Values estimated by a neural network for materials that may not exist:

Calculations on HfCo3Ge2F18 (space group Pmc21) with ML-r2SCAN+U yield a formation energy of -2.84 eV per atom.

Calculations on Ca on the Y site in monoclinic SrYF5 (space group C2/c) with ML-r2SCAN with HSE06 band edges (remark: further charges may be stable) yield a transition level above valence band (0/-1) of 2.36 eV.

Calculations on rhombohedral Rb3LiBr4 (space group R-3c) with ML-r2SCAN+rVV10 yield an estimated band gap of 4.68 eV.

Calculations on VTcBe4 (space group F-43m) with ML-r2SCAN, from the Fermi surface yield a mean plasma frequency of 1.94 eV.

Calculations on P21/m Pt6Si5(001) on P63/mmc AlC(0001) with ML-r2SCAN+rVV10 (remark: this method failed a lab check) yield a work of separation of 2.48 J/m².

Calculations on tetragonal RbLiTiN2 (space group P4/nmm) with ML-r2SCAN+rVV10 yield an estimated band gap of 1.66 eV.

Calculations on tetragonal CuZn2GaSe4 (space group I-42m) with ML-r²SCAN yield an electron effective mass of 0.115 electron masses.

With ML-r²SCAN, we obtain for a (11-20)-oriented surface of rhombohedral CaLa3Al8 (space group R3m) an adsorption energy of H by r2SCAN of -0.63 eV.

With ML-r²SCAN, we obtain for monoclinic LuBeB3O7 (space group Pc) (temperature: 300) a mean lattice thermal conductivity with one isotope of each element at 300 K by the Boltzmann equation in r2SCAN of 8.3 W/(m K).

Calculations on LiMnB2O5 (space group P21/c) with ML-r2SCAN+U yield a shear modulus of 52 GPa.

With ML-BEEF-vdW, on RPBE's structures, we obtain for a (10-10)-oriented surface of hexagonal GaSn (space group P63/mmc) an adsorption energy of H by BEEF-vdW of 0.29 eV.

With ML-r²SCAN, we obtain for amorphous SiO2/HfO2 with a mixed-oxide dipole layer (50% Be, 50% P) (remark: a learned potential made the glass; this method failed a lab check; the HfO2 is largely crystalline) a threshold shift of -0.133 V.

With ML-r²SCAN, we obtain for rhombohedral CoNi5Si2 (space group R-3m) a plasma frequency of 4.00 eV.

With ML-r2SCAN+rVV10 with HSE06 band edges, we obtain for P4/mmm TiAl(101) on Pm-3m BaSnO3(100) (remark: this method failed a lab check) an electron barrier of -0.74 eV.

Calculations on orthorhombic YMg2ZnSn2 (space group Pmc21) with ML-r²SCAN yield a shear modulus of 25.0 GPa.

With ML-r2SCAN with HSE06 band edges, we obtain for Ni vacancy in NiGeO3 (space group C2/c) (in the growth that favours it most) (remark: further charges may be stable) a formation energy with Fermi level in mid gap of 2.52 eV.